| Crystal | Space group | Functional | Plasma frequency ω_p [eV] |
|---|---|---|---|
| tetragonal La2Cu2AsPd2S | P4mm | ML-r²SCAN | 3.21 |
| CaZr3Ga6Au5 | C2/m | ML-r²SCAN | 3.03 |
| Hf6Sc8TiCu6Sb18 | P6/mmm | ML-r²SCAN | 2.53 |
| tetragonal Sr2GaSi | P4/mmm | ML-r²SCAN | 4.20 |